Machine-learning estimates, not calculations

According to ML-estimated hybrid DFT (HSE06), a pair made of Sn at the Hf position and a H interstitial defect (Sn_Hf–H_i) in monoclinic HfO2 (space group P2_1/c, no. 14) has a pairing energy ((Sn_Hf–H_i)^3- from Sn_Hf^2- + H_i^-, positive means attraction) of -0.14 eV.